According to ML-r2SCAN and r2SCAN+rVV10, O3PdS (No. 12) has an electronic permittivity of 4.63.
According to ML-r2SCAN and r2SCAN+rVV10, AsNSr3 (No. 12) has an electronic permittivity of 7.49.